* Ge1 La6 Si3 Te2 in C2/m, No. 12: ML-r2SCAN+rVV10 interband ε2 (1.25 eV) 14
* YTaAlFe3Mo6 in Immm: ML-r²SCAN interband ε2 (1.25 eV) 45
* Bi4 Sc2 Sn1 in I4/mmm, No. 139: ML-r2SCAN+rVV10 interband ε2 (1.25 eV) 32
* La2Au5Al5 in Pmmm: ML-r²SCAN interband ε2 (1.25 eV) 25
* Hf1 Sc1 Si2 in Amm2, No. 38: ML-r²SCAN interband ε2 (1.25 eV) 21
* Mn2 Nb1 Ta3 in P4/mmm, No. 123: ML-r²SCAN interband ε2 (1.25 eV) 31
* Fe1 La4 Ru2 Zn1 in P4/mmm, No. 123: ML-r²SCAN interband ε2 (1.25 eV) 35
* Ni7 Sb2 V1 in I4/mmm, No. 139: ML-r²SCAN interband ε2 (1.25 eV) 54
* Ti4GaPN2 in P-6m2: ML-r²SCAN interband ε2 (1.25 eV) 32
* TaV42CuRh7Au9 in Pma2: ML-r²SCAN interband ε2 (1.25 eV) 53
* Al8 Ba9 Tb3 Ti16 in P-3, No. 147: ML-r²SCAN interband ε2 (1.25 eV) 28
* Sr6Al4In2Ga3 in Cmcm: ML-r²SCAN interband ε2 (1.25 eV) 26
* Ir3 Sr2 in Cmce, No. 64: ML-r²SCAN interband ε2 (1.25 eV) 21
* Ir1 Y6 Zn5 in Cmmm, No. 65: ML-r²SCAN interband ε2 (1.25 eV) 19
* Fe1 La2 Rh1 Zn4 in Amm2, No. 38: ML-r²SCAN interband ε2 (1.25 eV) 29
* Pt6Cu5As in C2/m: ML-r²SCAN interband ε2 (1.25 eV) 30
* YSc3Ir2 in R-3: ML-r²SCAN interband ε2 (1.25 eV) 25
* Cu4 Y1 Zr1 in F-43m, No. 216: ML-r²SCAN interband ε2 (1.25 eV) 34
* Ge2 Pd1 Rh1 Sr1 in I-4m2, No. 119: ML-r²SCAN interband ε2 (1.25 eV) 16
* Ga2 Hf1 Pt4 Y1 in Pmc21, No. 26: ML-r²SCAN interband ε2 (1.25 eV) 26
* Zr6NiGe2 in P-62m: ML-r²SCAN interband ε2 (1.25 eV) 28
* Ni1 Zn2 Zr1 in Cmcm, No. 63: ML-r²SCAN interband ε2 (1.25 eV) 25
* Ca2 Cu1 Si1 in P21/m, No. 11: ML-r²SCAN interband ε2 (1.25 eV) 18
* Ag2 Al1 in P21/m, No. 11: ML-r²SCAN interband ε2 (1.25 eV) 25